formula, space group, method, result
AuMg5Ag, "Cmcm, #63", ML-r²SCAN, reflectance (λ = 450 nm) 79.4 %
Mg3PdGa10O20, P-31m, ML-r2SCAN shifted to the HSE06 gap, coefficient of direct absorption for 589 nm light 0.0 per μm